A fitted model's guesses for real and hypothetical materials (not calculations):

Calculations on yttrium dihydride (111) (Fm-3m)/sodium chloride (100) (Fm-3m), coincidence cell 2 with ML-r2SCAN+rVV10 with HSE06 band edges (remark: this method failed a lab check) yield a Schottky barrier Φp of 5.5 eV. With ML-r2SCAN+rVV10 with HSE06 band edges, we obtain for gadolinium antimonide (100) (Fm-3m)/Ag2GeS3(100) (Cmc21) (remark: this method failed a lab check; 4f levels left out) a Schottky barrier Φp of 1.3 eV. Calculations on niobium phosphide (001) (I41md)/aluminum antimonide (111)A (F-43m), coincidence cell 3 with ML-r2SCAN+rVV10 with HSE06 band edges (remark: this method failed a lab check) yield a Schottky barrier Φp of 0.5 eV. Calculations on Pd2B(110) (Pnnm)/barium bismuthate (010) (C2/m) with ML-r2SCAN+rVV10 with HSE06 band edges (remark: this method failed a lab check) yield a Schottky barrier Φp of 0.6 eV. Calculations on niobium diantimonide (20-1) (C2/m)/tin monoxide (001) (P4/nmm) with ML-r2SCAN+rVV10 with HSE06 band edges (remark: this method failed a lab check) yield a Schottky barrier Φp of 0.3 eV. With ML-r2SCAN+rVV10 with HSE06 band edges, we obtain for Zr5Ge3(10-10) (P63/mcm)/silver tetrafluoroaurate (100) (I4/mcm) (remark: this method failed a lab check) a Schottky barrier Φp of 1.6 eV. With ML-r2SCAN+rVV10 with HSE06 band edges, we obtain for Zr5Ge3(10-10) (P63/mcm)/arsenic telluride (100) (C2/m) (remark: this method failed a lab check) a Schottky barrier Φp of 0.4 eV. Calculations on niobium monoboride (111) (Cmcm)/yttrium oxyfluoride (0001) (R-3m) with ML-r2SCAN+rVV10 with HSE06 band edges (remark: this method failed a lab check) yield a Schottky barrier Φp of 4.2 eV. With ML-r2SCAN+rVV10 with HSE06 band edges, we obtain for AlTi4N3(0001) (P63/mmc)/Ca3VN3(010) (Cmcm) (remark: this method failed a lab check) a Schottky barrier Φp of 1.3 eV. With ML-r2SCAN+rVV10 with HSE06 band edges, we obtain for hafnium tritelluride (001) (P21/m)/cesium hexachlorostannate (111) (Fm-3m) (remark: this method failed a lab check) a Schottky barrier Φp of 2.9 eV. With ML-r2SCAN+rVV10 with HSE06 band edges, we obtain for tungsten monoboride (001) (I41/amd)/SrAs(10-10) (P-62m) (remark: this method failed a lab check) a Schottky barrier Φp of 0.6 eV. With ML-r2SCAN+rVV10 with HSE06 band edges, we obtain for technetium(10-11) (P63/mmc)/silicon carbide (110) (F-43m) (remark: this method failed a lab check) a Schottky barrier Φp of 1.6 eV.